Surrogate-model predictions

Task: estimate the surrogate HSE result for a Cu$_{\mathrm{i}}$-V$_{\mathrm{Hf}}$ pair in monoclinic HfO$_{2}$ in P2$_{1}$/c.
Answer: binding energy (positive if they attract) (v_Hf(0) + Cu_i(+2) → v_Hf–Cu_i(+2)) 1.86 eV

Task: estimate the ML-HSE result for a Be$_{\mathrm{i}}$-Cl$_{\mathrm{C}}$ pair in 4H-SiC in P6$_{3}$mc (remark: shallow levels aren't counted).
Answer: transition level above valence band (+1/0) 2.43 eV